Output of a DFT surrogate for real and hypothetical materials (not calculations):

crystal	symmetry	functional	Debye temperature (ΘD) [K]
La2Y4SbTe2As3	R3m, no. 160	ML-r2SCAN+rVV10	287